Task: estimate the ML-r2SCAN meta-GGA result for RbInH4 (I41/amd).
Answer: estimated band gap 4.55 eV